C8H6O6Pb in P-1, no. 2 was studied in ML-r2SCAN+rVV10 (remark: without LO-TO splitting), where its top optical phonon equals 3505 cm-1.

Within ML-r2SCAN+U, Cs3Na2Al5Ga5O25 in Pnnm (remark: without LO-TO splitting) is found to have a top optical phonon of 1179 cm-1.

Within ML-r2SCAN+rVV10, magnesium scandium sulfide in Pbam, no. 55 (remark: without LO-TO splitting) is found to have a top optical phonon of 384 cm-1.

La2O16PtS4 in P-1, no. 2 was studied in ML-r2SCAN+rVV10 (remark: without LO-TO splitting), where its top optical phonon equals 1289 cm-1.

Within ML-r2SCANh, Na2Sb4O11 in C2/m (remark: without LO-TO splitting) is found to have a top optical phonon of 873 cm-1.

C6H4O2N2 in P-1, no. 2 was studied in ML-r2SCAN+rVV10 (remark: without LO-TO splitting), where its top optical phonon equals 3306 cm-1.

Within ML-r2SCAN+rVV10, ordered Cs1.5Na0.5S in Ibam, no. 72 (remark: without LO-TO splitting) is found to have a top optical phonon of 226 cm-1.

Cu3TeSe2 in Imm2 was studied in ML-r2SCAN meta-GGA (remark: without LO-TO splitting), where its top optical phonon equals 229 cm-1.

Within ML-r2SCAN meta-GGA, Ge8Te7Se in Fdd2 (remark: without LO-TO splitting) is found to have a top optical phonon of 173 cm-1.

Within ML-r2SCAN meta-GGA, K6O7Si2 in P2_1/c, no. 14 (remark: without LO-TO splitting) is found to have a top optical phonon of 984 cm-1.

BeGe3O11Sr2Zr in Ima2, no. 46 was studied in ML-r2SCAN meta-GGA (remark: without LO-TO splitting), where its top optical phonon equals 918 cm-1.

Within ML-r2SCAN meta-GGA, FGaO4Te in C2/m, no. 12 (remark: without LO-TO splitting) is found to have a top optical phonon of 898 cm-1.

Bi4Ca5Eu in P-3m1, no. 164 was studied in ML-r2SCAN+rVV10 (remark: without LO-TO splitting), where its top optical phonon equals 185 cm-1.

Ba3CrFe5O14 in Cmc2_1, no. 36 was studied in ML-r2SCAN+U (remark: without LO-TO splitting), where its top optical phonon equals 824 cm-1.

Within ML-PBEsol+U, BiO6SrVZn in Pnma, no. 62 (remark: without LO-TO splitting) is found to have a top optical phonon of 917 cm-1.

Within ML-r2SCAN+rVV10, HgInAsSe in R3m (remark: without LO-TO splitting) is found to have a top optical phonon of 217 cm-1.

Within ML-r2SCAN meta-GGA, CoHg3Mg2Se7Zn in C2, no. 5 (remark: without LO-TO splitting) is found to have a top optical phonon of 282 cm-1.

Within ML-r2SCAN meta-GGA, AlGe4N5 in Cmc21 (remark: without LO-TO splitting) is found to have a top optical phonon of 825 cm-1.

Bi10Mn2Se2TaU4 in Fmmm, no. 69 was studied in ML-r2SCAN meta-GGA (remark: without LO-TO splitting), where its top optical phonon equals 202 cm-1.

Within ML-r2SCAN meta-GGA, Co6SbSi in P4/mmm, no. 123 (remark: without LO-TO splitting) is found to have a top optical phonon of 318 cm-1.

CuLuSe2 in C2/m, no. 12 was studied in ML-r2SCAN meta-GGA (remark: without LO-TO splitting), where its top optical phonon equals 210 cm-1.

BaCuP in P-6m2, no. 187 was studied in ML-r2SCAN meta-GGA (remark: without LO-TO splitting), where its top optical phonon equals 244 cm-1.

tricalcium divanadate in R-3c, no. 167 was studied in ML-r2SCAN meta-GGA (remark: without LO-TO splitting), where its top optical phonon equals 917 cm-1.

IrMgO6Y2 in P2_1/c, no. 14 was studied in ML-r2SCAN meta-GGA (remark: without LO-TO splitting), where its top optical phonon equals 677 cm-1.